These calculated values have been blurred a little, so none is exact

At the approximate HSE06 level, the Be-Fe pair (Beᵢ–Fe_Ga) in wurtzite GaN [P6₃mc, hexagonal] shows a double donor level (1+/2+) above Ev of 0.97 eV.
At the approximate HSE06 level, N on O's site next to a vacancy of O in α-Al2O3 [R-3c] shows a triple donor level (2+/3+) above Ev of 1.07 eV.
At the approximate HSE06 level, the Sr-C pair (Sr_Hf–C_O) in orthorhombic HfO₂ [Pca2₁, orthorhombic] shows a triple acceptor level (3−/2−) above Ev of 3.53 eV.
According to approximate HSE06, the C-Cl pair (Cᵢ–Cl_C) in 4H-SiC (remark: Cl_C–C_i(+1) has rearranged away from the named sites; Cl_C–C_i(0) has rearranged away from the named sites) has a donor level (0/1+) above Ev of 2.63 eV.